Surrogate-model predictions (not calculations)

With ML-r2SCAN+rVV10, we obtain for a bilayer of AgScP2Se6 (remark: this method failed a lab check) a W_sep of 0.255 J/m2.
Calculations on substitutional Te on the As site (Te_As) in triclinic Ca4InBiAs2O12 (space group P-1) with ML-r2SCAN with HSE06 band edges (remark: further charges may be stable) yield a (+/0) CTL above the VBM of 2.87 eV.
With ML-r2SCAN, we obtain for LaRhZn4 (space group Pmma) an estimated electronic band gap of 0.00 eV.
Calculations on a vacant Sc site (Va_Sc) in monoclinic Sc2Te3 (scandium(III) telluride) (space group C2/c) with ML-r2SCAN with HSE06 band edges (remark: further charges may be stable) yield a (+/0) CTL above the VBM of 0.01 eV.